Estimates for ideal, clean interfaces

With estimated r2SCAN+rVV10, we obtain for P63/mcm Y5Ge3(0001) on P6/mmm YCu5(0001) a work of separation W_sep of 2.67 J/m^2.
Calculations on Pm-3m TbMg(100) on Fm-3m Ca(110) with estimated r2SCAN+rVV10 yield a work of separation W_sep of 1.48 J/m^2.
Calculations on trigonal Hf2N2S(0001) deposited on trigonal MgO2H2(0001) with estimated r2SCAN+rVV10 yield a work of separation W_sep of 0.51 J/m^2.
With estimated r2SCAN+rVV10, we obtain for hexagonal MoN(11-20) deposited on α-B6O(01-12) (remark: this method failed a lab check: work of separation) a work of separation W_sep of 3.91 J/m^2.
With estimated r2SCAN+rVV10, we obtain for I4/mmm Pa(110) on Fm-3m YB12(111) a work of separation W_sep of 6.41 J/m^2.
With estimated r2SCAN+rVV10, we obtain for cubic HfRu(100) deposited on cubic YZn(100) a work of separation W_sep of 4.39 J/m^2.
With estimated r2SCAN+rVV10, we obtain for hexagonal Ho(10-10) deposited on hexagonal MoSe2(0001) (remark: this method failed a lab check: work of separation) a work of separation W_sep of 1.46 J/m^2.
Calculations on Fm-3m YN(100) on Fd-3m Co3O4(100) with estimated r2SCAN+rVV10 yield a work of separation W_sep of 2.67 J/m^2.
Calculations on cubic PdCu3(110) deposited on cubic Mo3Ga(100) with estimated r2SCAN+rVV10 yield a work of separation W_sep of 4.25 J/m^2.
With estimated r2SCAN+rVV10, we obtain for trigonal TiTe2(0001) deposited on WC-type ZrTe(10-10) a work of separation W_sep of 0.28 J/m^2.
With estimated r2SCAN+rVV10, we obtain for Pm-3m RuAl(110) on Fm-3m ScAs(100) a work of separation W_sep of 2.51 J/m^2.
Calculations on monoclinic LaNbO4(010) deposited on hexagonal WS2(0001) with estimated r2SCAN+rVV10 yield a work of separation W_sep of 0.35 J/m^2.